Approximate values from a learned model for real and hypothetical materials (not first-principles results).

With an ML model of a learned potential, we obtain for a-Si-Sc-O-N (cation ratio Si:Sc = 91:9, N/(N+O) = 0.23) a density of 2.55 g/cm³.
Calculations on a-La0.68Si0.32Ox with an ML model of a learned potential yield a density of 5.27 g/cm³.
Calculations on a-Si–Sb–Se (54 at.% Si, 11 at.% Sb and 35 at.% Se) with an ML model of a learned potential yield a density of 3.68 g/cm³.
With an ML model of a learned potential, we obtain for a-Mg-Ga-O-N (cation ratio Mg:Ga = 64:36, N/(N+O) = 0.33) a density of 3.48 g/cm³.
Calculations on a-Si0.67La0.27Mg0.06Ox with an ML model of a learned potential yield a density of 3.48 g/cm³.
Calculations on a-As–Te–S (24 at.% As, 31 at.% Te and 45 at.% S) with an ML model of a learned potential yield a density of 4.04 g/cm³.
Calculations on a-Al0.69Si0.23Ta0.08Ox with an ML model of a learned potential yield a density of 3.25 g/cm³.
Calculations on amorphous Si76Sr24 oxide with an ML model of a learned potential yield a density of 2.80 g/cm³.
With an ML model of a learned potential, we obtain for amorphous As29Si7Sb6Se50Te8 a density of 4.28 g/cm³.
With an ML model of a learned potential, we obtain for a-Si0.62Sr0.29Al0.09Ox a density of 3.01 g/cm³.
Calculations on amorphous S12Ge10Si11Se52Ga15 with an ML model of a learned potential yield a density of 3.78 g/cm³.
With an ML model of a learned potential, we obtain for a-Si-La-O-N (cation ratio Si:La = 73:27, N/(N+O) = 0.1) a density of 3.54 g/cm³.
With an ML model of a learned potential, we obtain for a-Al-Si-La-O-N (cation ratio Al:Si:La = 60:34:6, N/(N+O) = 0.24) a density of 3.13 g/cm³.
With an ML model of a learned potential, we obtain for a-Si–S (28 at.% Si and 72 at.% S) a density of 1.79 g/cm³.
Calculations on a-Si0.71Ta0.19Al0.1Ox with an ML model of a learned potential yield a density of 3.13 g/cm³.
With an ML model of a learned potential, we obtain for amorphous gallium scandium oxide (Sc/(Ga+Sc) = 0.5) a density of 4.12 g/cm³.
Calculations on a-As–Te–Se (31 at.% As, 40 at.% Te and 29 at.% Se) with an ML model of a learned potential yield a density of 4.97 g/cm³.
Calculations on a-Ga–As–Se (33 at.% Ga, 13 at.% As and 54 at.% Se) with an ML model of a learned potential yield a density of 4.51 g/cm³.
With an ML model of a learned potential, we obtain for a-Ge–Te (46 at.% Ge and 54 at.% Te) a density of 5.47 g/cm³.
Calculations on a-Si–S (42 at.% Si and 58 at.% S) with an ML model of a learned potential yield a density of 1.79 g/cm³.
Calculations on a-Si-La-O-N (cation ratio Si:La = 53:47, N/(N+O) = 0.16) with an ML model of a learned potential yield a density of 4.61 g/cm³.
With an ML model of a learned potential, we obtain for amorphous Si55Sc38Ti7 oxide a density of 2.79 g/cm³.
Calculations on a-Ta-Y-Al-O-N (cation ratio Ta:Y:Al = 49:41:10, N/(N+O) = 0.28) with an ML model of a learned potential yield a density of 6.09 g/cm³.
Calculations on a-As–Te–Se (26 at.% As, 20 at.% Te and 54 at.% Se) with an ML model of a learned potential yield a density of 4.60 g/cm³.